Estimates for ideal, clean interfaces

{"formula": "hexagonal Ti₂GaC(0001) grown on orthorhombic Na₂PtO₂(011)", "xc": "ML-r2SCAN+rVV10", "remark": "this method failed a lab check: work of separation", "interfacial work of separation [J/m^2]": 2.43}
{"formula": "orthorhombic RuB₂(001) grown on tetragonal Nb₅Si₃(110)", "xc": "ML-r2SCAN+rVV10", "interfacial work of separation [J/m^2]": 4.54}
{"formula": "film of Al₃Sc(111) on BaO(001)", "xc": "ML-r2SCAN+rVV10", "remark": "this method failed a lab check: a work of adhesion's change between two substrates", "interfacial work of separation [J/m^2]": 0.82}
{"formula": "tetragonal MoSi₂(001) grown on tetragonal BaNb₇O₉(001)", "xc": "ML-r2SCAN+rVV10", "interfacial work of separation [J/m^2]": 1.37}
{"formula": "rhombohedral PdCoO₂(011̄5) grown on hexagonal CaAgAs(101̄0)", "xc": "ML-r2SCAN+rVV10", "remark": "this method failed a lab check: work of separation", "interfacial work of separation [J/m^2]": 2.49}
{"formula": "cubic Ti₃AlN(110) grown on cubic YH₂(110)", "xc": "ML-r2SCAN+rVV10", "interfacial work of separation [J/m^2]": 2.35}
{"formula": "cubic ScSe(100) grown on rhombohedral RbLaS₂(101̄1)", "xc": "ML-r2SCAN+rVV10", "remark": "this method failed a lab check: work of separation", "interfacial work of separation [J/m^2]": 0.32}
{"formula": "hexagonal La(0001) grown on cubic TbMg(110)", "xc": "ML-r2SCAN+rVV10", "interfacial work of separation [J/m^2]": 1.54}
{"formula": "cubic Cu(110) grown on cubic CuAu₃(100)", "xc": "ML-r2SCAN+rVV10", "interfacial work of separation [J/m^2]": 3.19}
{"formula": "Fm-3m NbN(100) on R-3m KPrTe2(10-14)", "xc": "ML-r2SCAN+rVV10", "remark": "this method failed a lab check: work of separation", "interfacial work of separation [J/m^2]": 0.86}
{"formula": "Fm-3m NiSi2(110) on Fm-3m Ca(110)", "xc": "ML-r2SCAN+rVV10", "interfacial work of separation [J/m^2]": 2.78}
{"formula": "hexagonal Ta₅N₆(0001) grown on cubic YB₁₂(111)", "xc": "ML-r2SCAN+rVV10", "interfacial work of separation [J/m^2]": 4}
{"formula": "cubic MgIn₂S₄(100) grown on orthorhombic CaMnO₃(010)", "xc": "ML-r2SCAN+rVV10", "interfacial work of separation [J/m^2]": 1.45}
{"formula": "orthorhombic Sr₂Ge(001) grown on trigonal Pr₂O₂S(011̄1)", "xc": "ML-r2SCAN+rVV10", "interfacial work of separation [J/m^2]": 0.67}
{"formula": "cubic Nb₃Pt(110) grown on cubic C(111)", "xc": "ML-r2SCAN+rVV10", "remark": "this method failed a lab check: work of separation", "interfacial work of separation [J/m^2]": 6.03}
{"formula": "cubic NaBr(100) grown on orthorhombic Ca₂Si(100)", "xc": "ML-r2SCAN+rVV10", "interfacial work of separation [J/m^2]": 0.39}
{"formula": "Fm-3m Al(111) on R-3c CaCO3(10-14)", "xc": "ML-r2SCAN+rVV10", "remark": "this method failed a lab check: work of separation", "interfacial work of separation [J/m^2]": 0.52}
{"formula": "cubic Li₂Te(111) grown on trigonal Pd₃P₂S₈(0001)", "xc": "ML-r2SCAN+rVV10", "interfacial work of separation [J/m^2]": 0.16}
{"formula": "Na(110) on Mo2N(101) (anti-anatase structure)", "xc": "ML-r2SCAN+rVV10", "remark": "this method has passed no lab check, and failed one on pairs that react", "interfacial work of separation [J/m^2]": 1.48}
{"formula": "orthorhombic ScGe(111) grown on orthorhombic NdGaO₃(001)", "xc": "ML-r2SCAN+rVV10", "remark": "this method failed a lab check: work of separation", "interfacial work of separation [J/m^2]": 1.9}
{"formula": "cubic YSb(100) grown on hexagonal La(0001)", "xc": "ML-r2SCAN+rVV10", "interfacial work of separation [J/m^2]": 1.57}
{"formula": "tetragonal Pt₂Si(112) grown on hexagonal YCuO₂(112̄0)", "xc": "ML-r2SCAN+rVV10", "remark": "this method failed a lab check: work of separation", "interfacial work of separation [J/m^2]": 1.34}
{"formula": "hexagonal ZnO(101̄0) grown on rhombohedral RbDyO₂(101̄1)", "xc": "ML-r2SCAN+rVV10", "interfacial work of separation [J/m^2]": 0.72}
{"formula": "cubic HfPdSn(110) grown on tetragonal CuGaS₂(110)", "xc": "ML-r2SCAN+rVV10", "interfacial work of separation [J/m^2]": 1.63}
{"formula": "film of CoAl(110) on SrF₂(111)", "xc": "ML-r2SCAN+rVV10", "remark": "this method failed a lab check: a work of adhesion's change between two substrates", "interfacial work of separation [J/m^2]": 0.44}
{"formula": "orthorhombic Y₄C₅(100) grown on rhombohedral Ge₄As₂Te₇(0001)", "xc": "ML-r2SCAN+rVV10", "remark": "this method failed a lab check: work of separation", "interfacial work of separation [J/m^2]": 1.18}
{"formula": "cubic BaNbO₃(100) grown on tetragonal Ti₄O₅(001)", "xc": "ML-r2SCAN+rVV10", "interfacial work of separation [J/m^2]": 2}
{"formula": "cubic Mo(111) grown on cubic GaAs(110)", "xc": "ML-r2SCAN+rVV10", "remark": "this method failed a lab check: work of separation", "interfacial work of separation [J/m^2]": 2.85}
{"formula": "hexagonal Ti₂AlN(0001) grown on rhombohedral Ti₈C₅(0001)", "xc": "ML-r2SCAN+rVV10", "interfacial work of separation [J/m^2]": 5.68}
{"formula": "P63/mmc Cd(0001) on P6/mmm CoSn(10-10)", "xc": "ML-r2SCAN+rVV10", "interfacial work of separation [J/m^2]": 1.78}
{"formula": "Fd-3m LuIr2(110) on I4/mmm TiGa3(112)", "xc": "ML-r2SCAN+rVV10", "interfacial work of separation [J/m^2]": 3.99}
{"formula": "tetragonal In(001) grown on cubic DyH₂(110)", "xc": "ML-r2SCAN+rVV10", "interfacial work of separation [J/m^2]": 1.26}